These notes report only estimates from a machine-learned model of what the named methods would give, not calculations or measurements. Some random noise has been added.

Method: ML-predicted r2SCAN+rVV10; property: relaxed separation work (lower of the values for leaving the impurity on the film or on the substrate); structure: osmium (0001) on lead fluoride (110) with carbon at an areal density of 3.1 nm^-2 trapped beneath the film (remark: this method failed a lab check: a work of adhesion's change between two substrates); value: about 0.46 J/m².
For reference, the ML-predicted r²SCAN work of separation (relaxed, with the impurity staying on whichever surface gives the lower energy) for cobalt (0001) in contact with baddeleyite-structured hafnium oxide (111) across an interface containing fluorine at a coverage of 0.22 ML (remark: not checked against measurements) is 1.2 J/m².
Next is the zirconium interstitial at the junction of copper (fcc) and silicon (110) (remark: an idealized interface), where ML-predicted r²SCAN puts the segregation energy (best interface site versus semiconductor bulk, negative values favour pile-up) at -1.9 eV.
Question: For the Cl_i defect where Hf2Ni (relaxed from COD 1524523) meets silicon (001) (remark: an idealized interface), what is the best-site segregation energy in ML-predicted r²SCAN? Answer: -4.3 eV.
Question: For the P_Ge substitutional defect at the junction of molybdenum (bcc) and germanium (001) (remark: an idealized interface), what is the interfacial segregation energy in ML-predicted r²SCAN? Answer: -1.5 eV.
Turning to the Cd$_\text{Ge}$-Se$_\text{Ge}$ complex in zinc-blende Si$_{0.5}$Ge$_{0.5}$ (ordered alloy structure), the ML-predicted HSE06 binding energy for neutral defects (positive means attraction) amounts to about 1.69 eV.
In the case of a film of rhodium (111) on lanthanum aluminate (10-14) with chlorine at a dose of 1.1e15 cm^-2 at the interface (remark: not checked against measurements), the separation energy per unit area (after relaxation, impurity kept on the side that minimizes the energy) from ML-predicted r²SCAN is 0.45 J/m².
For the cerium (111)/C54-structured titanium disilicide (111) junction incorporating chlorine at 8.9 atoms per nm² (remark: not checked against measurements), ML-predicted r²SCAN gives the interfacial work of separation as about 0.8 J/m².
At the ML-predicted r²SCAN level, the interface segregation energy (lowest-energy interface site minus semiconductor bulk site) for interstitial sulfur at the plane of contact between platinum monogermanide and silicon (111) (remark: an idealized interface) is about -1.6 eV.
Checked the ML-predicted HSE06 binding energy of the complex for neutral pair from neutral constituents (positive means attraction) for the ($\mathrm{Ta_{i}}$–$\mathrm{Pd_{i}}$) defect complex in alpha-GaN and got about 2.4 eV.
For the energy of segregation (dopant at the optimal interface site minus dopant in the semiconductor) of one zirconium atom in an interstitial position at an interface site in the ZrIr3 (relaxed from COD 1523584)/silicon (111) stack (remark: an idealized interface), ML-predicted r²SCAN yields about -3.00 eV.
The E_bind for neutral defects (energy released on pairing) for Bi on Te's site next to interstitial W in ZnTe (F-43m), according to ML-predicted HSE06, is 2.3 eV.
